Neural-network predictions for real and hypothetical materials (not first-principles results)

(2 1 1) LiPd₅Tb₂ surface in I4/mmm by ML-r²SCAN → surface energy 1.45 J/m2
(2 0 -1) AlB₃₂Fe₁₅ surface in Cm by ML-GGA-PBEsol → work function 5.07 eV
AgMgPS₄ in I-4 by ML-r²SCAN → bulk modulus 35.6 GPa
single-layer MoSSe (Se side down) supported on titanium ditelluride by ML-r²SCAN+rVV10 → unrelaxed work of separation 0.28 J/m²
LiCr2TiSe6 in P-3m1, neutral Cr vacancy, Cr-rich by ML-r²SCAN+rVV10 → formation energy 3.90 eV
(1 1 1) C₂LaRu₂ surface in Fddd by an ML model of the study of adsorption in HSE06+D4 (starting from r²SCAN+rVV10's structures) → adsorption energy of S by HSE06+D4 -2.82 eV
Nb₅Zr in Cmmm by ML-r²SCAN → shear modulus 25.0 GPa
(01-13) Al₆B surface in P-3m1 by ML-r²SCAN+rVV10 → work function 4.14 eV